# Neural-network predictions for materials that may not exist (not calculations)

[ML-r2SCAN meta-GGA] NiP₂O₆ (R3̄): shear modulus = 52 GPa
[ML-r2SCAN meta-GGA] YCu₄P₂ (P4₂/mnm): shear modulus = 64 GPa